A fitted model's guesses for materials that may not exist (not calculations)

tetragonal ZnSiAs2 (110) covered by cubic YPt2 (111), coincidence cell 2
functional: ML-r²SCAN+rVV10 with HSE06 band edges
remark: this method failed a lab check
barrier height Φ_Bn: 0.98 eV

tetragonal BaTiO3 (100) covered by cubic ScSe (100)
functional: ML-r²SCAN+rVV10 with HSE06 band edges
remark: this method failed a lab check
barrier height Φ_Bn: 0.04 eV

R-3m Sb(0001) on P63mc AlN(10-10)
functional: ML-r²SCAN+rVV10 with HSE06 band edges
remark: this method failed a lab check
barrier height Φ_Bn: 3.01 eV

monoclinic Ca3WO6 (10-1) covered by cubic Mo (110)
functional: ML-r²SCAN+rVV10 with HSE06 band edges
remark: this method failed a lab check
barrier height Φ_Bn: 0.49 eV

rhombohedral BaSiF6 (10-10) covered by hexagonal NbSe2 (0001)
functional: ML-r²SCAN+rVV10 with HSE06 band edges
remark: this method failed a lab check
barrier height Φ_Bn: 5.30 eV

monoclinic GdNbO4 (22-1) covered by tetragonal MoO2 (100), coincidence cell 3
functional: ML-r²SCAN+rVV10 with HSE06 band edges
remark: this method failed a lab check; 4f levels left out
barrier height Φ_Bn: 2.11 eV

rhombohedral Bi2Se3 (0001) covered by hexagonal Hf5Si3 (0001)
functional: ML-r²SCAN+rVV10 with HSE06 band edges
remark: this method failed a lab check
barrier height Φ_Bn: -0.51 eV

R-3c Zr3O(0001) on P42/mnm MgF2(100)
functional: ML-r²SCAN+rVV10 with HSE06 band edges
remark: this method failed a lab check
barrier height Φ_Bn: 2.28 eV

cubic LiI (110) covered by tetragonal CoPt (100)
functional: ML-r²SCAN+rVV10 with HSE06 band edges
remark: this method failed a lab check
barrier height Φ_Bn: 2.61 eV

cubic Rb2O (111) covered by cubic TiIr3 (100), coincidence cell 3
functional: ML-r²SCAN+rVV10 with HSE06 band edges
remark: this method failed a lab check
barrier height Φ_Bn: 2.07 eV

tetragonal MgF2 (100) covered by trigonal PtSe2 (0001)
functional: ML-r²SCAN+rVV10 with HSE06 band edges
remark: this method failed a lab check
barrier height Φ_Bn: 3.07 eV

hexagonal InGaO3 (0001) covered by trigonal TiSe2 (0001)
functional: ML-r²SCAN+rVV10 with HSE06 band edges
remark: this method failed a lab check
barrier height Φ_Bn: 0.89 eV

orthorhombic Sc2Se3 (001) covered by cubic NdCd (110)
functional: ML-r²SCAN+rVV10 with HSE06 band edges
remark: this method failed a lab check; 4f levels left out
barrier height Φ_Bn: 0.10 eV

P63/mmc Mg(0001) on Fd-3m La2Hf2O7(110)
functional: ML-r²SCAN+rVV10 with HSE06 band edges
remark: this method failed a lab check
barrier height Φ_Bn: 1.65 eV

tetragonal AgIn5Se8 (001) covered by hexagonal RhTe (10-11)
functional: ML-r²SCAN+rVV10 with HSE06 band edges
remark: this method failed a lab check
barrier height Φ_Bn: 0.07 eV

Pm-3n W(110) on P-4m2 InGaSb2(100) [zincblende (110)]
functional: ML-r²SCAN+rVV10 with HSE06 band edges
remark: this method failed a lab check
barrier height Φ_Bn: -0.03 eV

tetragonal ZrO2 (001) covered by hexagonal MgB2 (10-11)
functional: ML-r²SCAN+rVV10 with HSE06 band edges
remark: this method failed a lab check
barrier height Φ_Bn: 1.00 eV

tetragonal YVO4 (110) covered by hexagonal Zr (10-10)
functional: ML-r²SCAN+rVV10 with HSE06 band edges
remark: this method failed a lab check
barrier height Φ_Bn: 0.32 eV

cubic NiO (100) covered by cubic BaMoO3 (100)
functional: ML-r²SCAN+rVV10 with HSE06 band edges
remark: this method failed a lab check
barrier height Φ_Bn: 2.32 eV

cubic SiGe (110) covered by cubic ThP (100)
functional: ML-r²SCAN+rVV10 with HSE06 band edges
remark: this method failed a lab check
barrier height Φ_Bn: 0.90 eV

orthorhombic BaPdS2 (110) covered by orthorhombic Mo2C (101)
functional: ML-r²SCAN+rVV10 with HSE06 band edges
remark: this method failed a lab check
barrier height Φ_Bn: 0.02 eV

rhombohedral RbLaO2 (0001) covered by cubic YPd3 (111)
functional: ML-r²SCAN+rVV10 with HSE06 band edges
remark: this method failed a lab check
barrier height Φ_Bn: 4.21 eV

hexagonal InN (0001)A covered by cubic Cu (100)
functional: ML-r²SCAN+rVV10 with HSE06 band edges
remark: this method failed a lab check
barrier height Φ_Bn: -0.44 eV

cubic CdTe (110) covered by cubic NdTe (100)
functional: ML-r²SCAN+rVV10 with HSE06 band edges
remark: this method failed a lab check; 4f levels left out
barrier height Φ_Bn: 0.07 eV

cubic KZnF3 (100) covered by cubic ZrIr3 (100)
functional: ML-r²SCAN+rVV10 with HSE06 band edges
remark: this method failed a lab check
barrier height Φ_Bn: 1.79 eV

tetragonal ZnGeAs2 (101) covered by rhombohedral Ni3Se2 (11-20)
functional: ML-r²SCAN+rVV10 with HSE06 band edges
remark: this method failed a lab check
barrier height Φ_Bn: 0.75 eV

rhombohedral NaNO3 (0001) covered by cubic Pd13Te3 (110)
functional: ML-r²SCAN+rVV10 with HSE06 band edges
remark: this method failed a lab check
barrier height Φ_Bn: 1.47 eV

hexagonal CdSe (10-10) covered by hexagonal SrAg5 (10-10)
functional: ML-r²SCAN+rVV10 with HSE06 band edges
remark: this method failed a lab check
barrier height Φ_Bn: -0.07 eV

cubic ZnS (100) covered by hexagonal MoP (10-10), coincidence cell 2
functional: ML-r²SCAN+rVV10 with HSE06 band edges
remark: this method failed a lab check
barrier height Φ_Bn: 1.84 eV

tetragonal Ba3SiO5 (001) covered by orthorhombic Mo2C (111)
functional: ML-r²SCAN+rVV10 with HSE06 band edges
remark: this method failed a lab check
barrier height Φ_Bn: 2.43 eV

tetragonal MgAs4 (101) covered by orthorhombic Ru2Si (001)
functional: ML-r²SCAN+rVV10 with HSE06 band edges
remark: this method failed a lab check
barrier height Φ_Bn: 0.72 eV

tetragonal AgAlTe2 (101) covered by cubic Ni3Ge (100)
functional: ML-r²SCAN+rVV10 with HSE06 band edges
remark: this method failed a lab check
barrier height Φ_Bn: 1.14 eV